Estimates, from a fitted model

# ML-estimated formation enthalpy [eV/atom]; ML-estimated coefficient of thermal conductivity [W/(m K)]; ML-estimated compression modulus [gigapascals]
Ce2SrN3, -1.6 4.8 116
Al₀.₄B₀.₆N, -1.4 40 261
In1.9Sn0.1O3, -1.9 7.0 175
Bi₄S₇ (space group P1̄), -0.30 1.0 35.8
NiCNO, -0.45 8 63
Y3Se2O2, -3.1 3.7 92
GaCl, -0.9 1.3 17.6
Mn5Ag3, 0.05 28 85
ZrBr₄, -1.6 0.9 10.6
GeAg, 0.09 29 80
Bi₂SO₆, -1.5 1.5 80
Re₂Os₂O₁₁, -1.3 27 122
Be2Ge (space group Fm-3m), -0.09 39 101
Gd₂SO₆, -3.0 3.3 121
CsH₂F₃ (space group P2₁2₁2₁), -2.2 1.0 11.6
Ag₃AsSe₄, -0.11 0.37 39.3